Every entry in this file is a machine-learned estimate of what the listed functional would return, not a calculated or measured result. Some random noise has been added.

In surrogate r2SCAN, the dopant segregation energy (best interface site relative to the semiconductor interior, negative if the interface is preferred) associated with Re on Ge(110) with the vanadium interstitial at the interface (remark: an idealized interface) is -2.8 eV.
For substitutional Mg in the interfacial region of MoNi3/Si(110) (remark: an idealized interface), the solute segregation energy (energy with the dopant at its preferred interface site less that with it in the semiconductor) expected from surrogate r2SCAN is about -2.83 eV.
Method: surrogate r2SCAN; property: segregation energy per atom (most stable interface position minus a position inside the semiconductor); structure: Bi on a host lattice site sitting between the Hf4CuSi4 film and the Si(110) surface (remark: an idealized interface); value: -2.1 eV.
Density functional theory with surrogate r2SCAN puts the segregation energy per dopant atom for an interstitial Ag atom where La5Si3 (relaxed from COD 1531377) meets Si(001) (remark: an idealized interface) at about -2.00 eV.
Going by surrogate r2SCAN, the best-site segregation energy (interface minus semiconductor interior) for the P-on-Ge substitution at the interface of Ge(111) with an overlayer of Ru2Si (Co2Si type) (remark: an idealized interface) should be -1.1 eV.
With the surrogate r2SCAN functional, the segregation energy (final minus initial energy as the dopant leaves the semiconductor interior for the best interface site) for a single Ge atom replacing Si at the interface of Si(111) with an overlayer of LaCu2 (relaxed from COD 1524225) (remark: an idealized interface) works out to about 0.2 eV.
What does surrogate r2SCAN give for the minimum segregation energy (interface minus semiconductor interior, at the most favourable site) of the Bi/Ge(111) heterointerface hosting the Te_Ge substitutional defect (remark: an idealized interface)? -1.5 eV.
We consider an interstitial Pt atom sitting between the Na film and the Si(110) surface (remark: an idealized interface), for which the surrogate r2SCAN minimum segregation energy (interface minus semiconductor interior, at the most favourable site) is -1.9 eV.
In the case of one Nb atom in an interstitial position where Sr meets Ge(001) (remark: an idealized interface), the interfacial dopant segregation energy from surrogate r2SCAN is -1.8 eV.
If surrogate r2SCAN is used for the ScPt3/Si(001) heterointerface hosting substitutional Sn (remark: an idealized interface), the resulting segregation energy (final minus initial energy as the dopant leaves the semiconductor interior for the best interface site) is -0.9 eV.
Estimated bulk-to-interface segregation energy for substitutional Sn placed at the amorphous La0.8Si0.2O1.6-on-Si(001) interface (remark: an idealized interface; a learned potential made the glass) (surrogate r2SCAN): about -0.3 eV.
In the case of an interstitial Nb atom at the buried interface of Pt (fcc)-covered Si(111) (remark: an idealized interface), the bulk-to-interface transfer energy (dopant energy at the best interface site minus that in the semiconductor) from surrogate r2SCAN is about -2.35 eV.
For the dopant segregation energy of Te on the Si sublattice in the interfacial region of MoN (rock salt)/Si(001) (remark: an idealized interface), surrogate r2SCAN yields about -1.8 eV.
We consider the Ni interstitial at the interface between Ni3Si and Ge(110) (remark: an idealized interface), for which the surrogate r2SCAN interface segregation energy (referenced to the dopant inside the semiconductor, negative if the best interface site attracts it) is -1.5 eV.
